Crystal	Space group	Functional	Birefringence δ
AgMg₂CoF₈ (silver magnesium cobalt fluoride)	Cmmm	ML-HSE06	0.401
Ca₃YMn₂SiO₁₁	C2/c	ML-HSE06	0.163
pekovite (SrSi₂B₂O₈)	-	ML-r2SCAN	0.011
Ca3PdO2(BO3)2	C2/m	ML-r2SCAN	0.328
Ba₂PbAmO₆ (barium lead americium oxide)	I4̄2m	ML-HSE06	0.040
sodium tetrafluoroaurate (NaAuF₄)	C2/c	ML-r2SCAN	0.135
Si3BiSbSe3	Pc	ML-r²SCAN and r²SCAN+rVV10	0.622
lanthanum yttrium oxide (LaYO₃)	Pnma	ML-HSE06	0.052
SiSe₃	P3₁21	ML-r²SCAN and r²SCAN+rVV10	0.349
La₂Cu(SO₃)₄	P2₁/c	ML-HSE06	0.084
CuZn₂AlSe₄ (copper zinc aluminum selenide)	Pmn2₁	ML-HSE06, of the electrons alone, at long wavelengths	0.030
Sc2Se2S	Cmcm	ML-r2SCAN	0.152
Ca₅Mn₃ZnO₁₂ (calcium manganese zinc oxide)	P312	ML-r²SCAN+U and HSE06	0.209
Zn₄Be₁₃S₁₆ (zinc beryllium sulfide)	C2	ML-r²SCAN and r²SCAN+rVV10	0.009
δ-aluminium hydroxide	-	ML-r2SCAN	0.011
CrGeS3	P-31m	ML-HSE06	0.686
Mn₄TeSe₇O₃₂	C2/m	ML-HSE06	0.140
C₁₆H₁₄FeP₆S₄	P1̄	ML-r²SCAN+rVV10 and HSE06	0.293
copper cadmium germanium selenide (Cu₂CdGeSe₄)	I4̄2m	ML-HSE06, of the electrons alone, at long wavelengths	0.109
CaMnTi₂O₆ (calcium manganese titanium oxide)	P4₂/nmc	ML-HSE06	0.012
NiCo(TeO3)2	C2	ML-r²SCAN+U and HSE06	0.154
In4SnS8	R3m	ML-HSE06	0.019
Bi₂ZnS₄ (bismuth zinc sulfide)	R3̄m	ML-r²SCAN and r²SCAN+rVV10	0.626
LiP3	I4/mcm	ML-HSE06	0.151
Ca₂Zn₂SiGe₃O₁₂	P1̄	ML-HSE06	0.032
Na₃Ca₃AlSb₄ (sodium calcium aluminum antimonide)	P6₃mc	ML-HSE06	0.065
Bi4TeS5	C2/m	ML-r²SCAN, of the electrons alone, at long wavelengths	1.118
LiBiF4	I41/a	ML-r2SCAN	0.028
ordered S₀.₅Te₀.₅N	I4̄2d	ML-r2SCAN	0.495
Ba₂BeCaSb₂O	Immm	ML-HSE06	0.352
Ba₂PtO₄ (barium platinum oxide)	Pbam	ML-r²SCANh, of the electrons alone, at long wavelengths	0.389
radium selenide (RaSe)	P6₃mc	ML-HSE06	0.036